Estimates for ideal, clean interfaces

NbAu2(10-10) (P6/mmm)/Pt3Ge(112) (I4/mcm) stack
functional: ML-predicted r²SCAN+rVV10
ideal work of separation: 4.7 J/m^2